## Ti$_{3}$NbB$_{3}$O$_{13}$ [R3, #146]
ML-DFT (r2SCAN) results
hole DOS mass m$_{dh}$: 6 m_0

## Mg2PtO4 [P4322]
ML-r2SCAN+rVV10 results
hole DOS mass m$_{dh}$: 6 m_0

## Rb2LiLaBr6 [P-1]
ML-r2SCAN+rVV10 results
hole DOS mass m$_{dh}$: 7 m_0

## TiVO$_{4}$ [P2$_{1}$/c, #14]
ML-r2SCAN+U results
hole DOS mass m$_{dh}$: 6 m_0

## IrSbBr$_{6}$ [C2, #5]
ML-r2SCAN+rVV10 results
hole DOS mass m$_{dh}$: 2.9 m_0

## Si$_{3}$H$_{6}$O$_{2}$ [P2$_{1}$/c, #14]
ML-r2SCAN+rVV10 results
hole DOS mass m$_{dh}$: 5 m_0

## MgNiVO(PO$_{4}$)$_{2}$ [Pnma, #62]
ML-r2SCAN+U results
hole DOS mass m$_{dh}$: 12 m_0

## ordered KNaTe$_{0.5}$S$_{0.5}$ [P4mm, #99]
ML-r2SCAN+rVV10 results
hole DOS mass m$_{dh}$: 3.6 m_0

## Cs$_{3}$LiU$_{3}$S$_{8}$ [R$\bar{3}$m, #166]
ML-r2SCAN+rVV10 results
hole DOS mass m$_{dh}$: 7 m_0

## FeB$_{7}$As$_{8}$O$_{32}$ [I$\bar{4}$, #82]
ML-r2SCAN+U results
hole DOS mass m$_{dh}$: 10 m_0

## CdNb$_{2}$O$_{6}$ [Pbcn, #60]
ML-r2SCAN+U results
hole DOS mass m$_{dh}$: 5 m_0

## ordered Mg$_{0.5}$Cd$_{0.5}$Se [I$\bar{4}$2d, #122]
ML-r2SCAN+rVV10 results
hole DOS mass m$_{dh}$: 2.2 m_0